Crystal; Symmetry; Case; Method; Ionization energy [eV]
(111)-oriented Ca3MoN4 surface; C2; -; ML-DFT (r2SCAN); 3.0
KTaF6; R-3; (11-20) surface; ML-DFT (r2SCAN); 10.1
YAsO4; P21/c; (011) surface; ML-DFT (r2SCAN); 7.8
(010)-oriented C5H11N surface; P2_1/c; -; ML-DFT (r2SCAN); 5.1
(010)-oriented ZnSiO3 surface; C2/c; -; ML-DFT (r2SCAN); 7.3
(2-1-13)-oriented BiSbTe2As6 surface; P31m; -; ML-r²SCAN+rVV10; 4.8
K5La3F14; P4/mnc; (001) surface; ML-DFT (r2SCAN); 6.8
(131)-oriented Tl3Mg2USe6 surface; C2/m; -; ML-r²SCAN+rVV10; 4.9